CdAg₂GeSe₂Te₂ (space group Cmce) by ML-r2SCAN+rVV10 → estimated least direct gap 0.27 eV
AlCr₅S₈ (space group F4̄3m) by ML-r2SCAN → estimated least direct gap 0.54 eV
Mg3Bi2Sb4Se12 (space group P-1) by ML-HSE06 → estimated least direct gap 1.39 eV
C₁₃H₁₀Cl₂N₂CeS (space group P1̄) by ML-HSE06 → estimated least direct gap 2.32 eV
SnFeMnO₅ (space group Pmn2₁) by ML-r2SCAN+U+rVV10 → estimated least direct gap 1.23 eV
VAlO₄ (space group I4̄) by ML-r2SCAN → estimated least direct gap 3.98 eV
AlGaHg₂Se₄ (space group I4̄2m) by ML-HSE06 → estimated least direct gap 1.01 eV
PbSnCr₂Cs₈O₁₂ (space group P2₁/m) by ML-r2SCAN+U → estimated least direct gap 1.49 eV
TiNa₂O₃ (space group Cmc2₁) by ML-r2SCANh → estimated least direct gap 5.61 eV
PtCaGe₂O₇ (space group C2/m) by ML-r2SCAN+U → estimated least direct gap 1.97 eV
ThO₂ (space group I4/m) by ML-HSE06 → estimated least direct gap 5.99 eV
Mn₂P₂Se₆ (space group P2₁/c) by ML-HSE06 → estimated least direct gap 2.57 eV
TiMnO₄ (space group P2/c) by ML-r2SCAN+U → estimated least direct gap 1.91 eV
SrGeSe₂ (space group Pmc2₁) by ML-r2SCAN → estimated least direct gap 0.90 eV
LaV3O6 (space group Cmcm) by ML-r2SCAN+U → estimated least direct gap 1.11 eV
K3AgBr4 (space group R-3c) by ML-HSE06 → estimated least direct gap 4.29 eV